Approximate values from a learned model

USr3O6 [P21/c, #14] by ML-r²SCAN+SOC → r2SCAN gap with the coupling 2.07 eV
Pt2Cd3Mg3Sr6O16 [R3c, #161] by ML-r²SCAN+SOC → r2SCAN gap with the coupling 2.13 eV
TlYW2O8 [I-4] by ML-r²SCAN+SOC → r2SCAN gap with the coupling 3.20 eV
La6TeO12 [R-3, #148] by ML-r²SCAN+SOC → r2SCAN gap with the coupling 3.57 eV
ZrNaCs2TeI5 [I4122, #98] by ML-r²SCAN+SOC → r2SCAN gap with the coupling 1.56 eV
C11H11SiO5Zn [P-1] by ML-r²SCAN+SOC → r2SCAN gap with the coupling 3.91 eV
C11H12As2O2 [P21] by ML-r²SCAN+SOC → r2SCAN gap with the coupling 3.34 eV
Sn3HfO8 [P2, #3] by ML-r²SCAN+SOC → r2SCAN gap with the coupling 2.96 eV
In2Tl3KI6 [C2/m, #12] by ML-r²SCAN+SOC → r2SCAN gap with the coupling 1.89 eV
Ge2Si2O7 [C2/c, #15] by ML-r²SCAN+SOC → r2SCAN gap with the coupling 4.59 eV
ZnMg3Br8 [R-3m, #166] by ML-r²SCAN+SOC → r2SCAN gap with the coupling 3.84 eV
InCeRbSe4 [P21/m, #11] by ML-r²SCAN+SOC → r2SCAN gap with the coupling 0.36 eV
PbSnP2S6 [P21] by ML-r²SCAN+SOC → r2SCAN gap with the coupling 1.79 eV
Tl2NaCs3H6 [P-3m1, #164] by ML-r²SCAN+SOC → r2SCAN gap with the coupling 1.86 eV
AlRb2KS3 [C2/m, #12] by ML-r²SCAN+SOC → r2SCAN gap with the coupling 3.40 eV
CuLi5S3 [C2/c, #15] by ML-r²SCAN+SOC → r2SCAN gap with the coupling 2.63 eV
Mg2TlLiO4 [I-42m, #121] by ML-r²SCAN+SOC → r2SCAN gap with the coupling 1.87 eV
BiAg2HgS3 [P21/c, #14] by ML-r²SCAN+SOC → r2SCAN gap with the coupling 0.69 eV
Ti2PbCs2O7 [R-3m, #166] by ML-r²SCAN+SOC → r2SCAN gap with the coupling 2.42 eV
Na4Rb3K3Cs2H12 [P-3m1, #164] by ML-r²SCAN+SOC → r2SCAN gap with the coupling 3.03 eV
SbNbO4 [C2] by ML-r²SCAN+SOC → r2SCAN gap with the coupling 2.67 eV
C12H12CdP10O2 [P21/c, #14] by ML-r²SCAN+SOC → r2SCAN gap with the coupling 2.41 eV
SrScI3 [R3m] by ML-r²SCAN+SOC → r2SCAN gap with the coupling 0.45 eV
C24H32Br2Ta8O2Pt [P-1, #2] by ML-r²SCAN+SOC → r2SCAN gap with the coupling 1.71 eV
DyLaO3 [P63cm] by ML-r²SCAN+SOC (remark: 4f levels left out) → r2SCAN gap with the coupling 3.65 eV
Ni3Ag6As4S12 [R3, #146] by ML-r²SCAN+SOC → r2SCAN gap with the coupling 0.91 eV
SrRbF3 [Pm-3m, #221] by ML-r²SCAN+SOC → r2SCAN gap with the coupling 6.58 eV
Y2Sr3O4S2 [I4/mmm, #139] by ML-r²SCAN+SOC → r2SCAN gap with the coupling 3.28 eV
Rb3YSb2 [Ibam] by ML-r²SCAN+SOC → r2SCAN gap with the coupling 1.21 eV
GaTlLi2Se4 [I-4, #82] by ML-r²SCAN+SOC → r2SCAN gap with the coupling 1.57 eV
ZnSiO3 [R3c, #161] by ML-r²SCAN+SOC → r2SCAN gap with the coupling 4.28 eV
AcYK2O4 [P2/m, #10] by ML-r²SCAN+SOC → r2SCAN gap with the coupling 3.69 eV